Output of a DFT surrogate for possibly hypothetical materials:

ML-r2SCAN+rVV10 run on SnSe₂ monolayer in contact with Al(100) finished: unrelaxed work of separation = 5.86 J/m²
ML-r2SCAN+rVV10 run on MoS₂ monolayer in contact with Cu(110) finished: unrelaxed work of separation = 1.13 J/m²
ML-r2SCAN+rVV10 run on HfSe₂ monolayer in contact with Ru(101̄1) finished: unrelaxed work of separation = 1.45 J/m²
ML-r2SCAN+rVV10 run on BiOCl monolayer in contact with AuAl₂(111) finished: unrelaxed work of separation = 0.35 J/m²
ML-r2SCAN+rVV10 run on WSi₂N₄ monolayer in contact with Re(0001) finished: unrelaxed work of separation = 0.48 J/m²
ML-r2SCAN+rVV10 run on arsenene monolayer in contact with Cu(100) finished: unrelaxed work of separation = 1.23 J/m²
ML-r2SCAN+rVV10 run on PbI₂ monolayer in contact with W(100) finished: unrelaxed work of separation = 2.56 J/m²
ML-r2SCAN+rVV10 run on monolayer PbI2 on ZrSiS finished: unrelaxed work of separation = 0.23 J/m²
ML-r2SCAN+rVV10 run on PtTe₂ monolayer in contact with VS₂ finished: unrelaxed work of separation = 0.34 J/m²
ML-r2SCAN+rVV10 run on ZrNCl monolayer in contact with ZrC(100) finished: unrelaxed work of separation = 0.52 J/m²
ML-r2SCAN+rVV10 run on monolayer PdS2 on Pt(111) finished: unrelaxed work of separation = 1.49 J/m²
ML-r2SCAN+rVV10 run on monolayer SnS on Pt3Sn(111) finished: unrelaxed work of separation = 1.67 J/m²
ML-r2SCAN+rVV10 run on BiOCl monolayer in contact with Mo(111) finished: unrelaxed work of separation = 0.76 J/m²
ML-r2SCAN+rVV10 run on h-BN monolayer in contact with Ta(110) finished: unrelaxed work of separation = 0.32 J/m²
ML-r2SCAN+rVV10 run on Bi₂Te₃ monolayer in contact with Ni(100) finished: unrelaxed work of separation = 2.80 J/m²
ML-r2SCAN+rVV10 run on monolayer SnSe on TiN(100) finished: unrelaxed work of separation = 0.79 J/m²
ML-r2SCAN+rVV10 run on monolayer WSSe (Se side down) on HfTe2 finished: unrelaxed work of separation = 0.27 J/m²
ML-r2SCAN+rVV10 run on monolayer BiOCl on Os(0001) finished: unrelaxed work of separation = 0.46 J/m²
ML-r2SCAN+rVV10 run on TiS₃ monolayer in contact with TaS₂ finished: unrelaxed work of separation = 0.30 J/m²
ML-r2SCAN+rVV10 run on GaSe monolayer in contact with Cu₃Au(111) finished: unrelaxed work of separation = 0.56 J/m²
ML-r2SCAN+rVV10 run on monolayer ZrNCl on WSi2(110) finished: unrelaxed work of separation = 0.38 J/m²
ML-r2SCAN+rVV10 run on BiOI monolayer in contact with TiS₂ finished: unrelaxed work of separation = 0.23 J/m²
ML-r2SCAN+rVV10 run on PtTe₂ monolayer in contact with Pt(111) finished: unrelaxed work of separation = 1.79 J/m²
ML-r2SCAN+rVV10 run on SnS monolayer in contact with Tl(0001) finished: unrelaxed work of separation = 0.49 J/m²